Learned estimates of DFT results for materials that may not exist

According to ML-HSE06 + spin-orbit coupling, the In₀.₂₅Ga₀.₇₅As₀.₄₃₇₅P₀.₅₆₂₅/GaSb heterojunction grown on InP(001) (remark: this method failed a lab check) has a hole barrier from the first layer into the second of -0.85 eV. At the ML-r²SCAN level, Ca₃Bi(BO₃)₃ in R3̄ shows a static dielectric constant of 15.6.